Estimated by a model fitted to DFT

formula & case & functional & remark & E$_c$ − ε(1+/0) [eV] \\
\hline
ZnSe & Re$_{\mathrm{Zn}}$-In$_{\mathrm{Zn}}$ pair & ML-predicted hybrid DFT (HSE06) & shallow levels aren't counted & 0.41 \\